Estimates, from a fitted model

Example 2.3. PrTlS$_2$ has an ML-estimated band gap of 2.06 eV.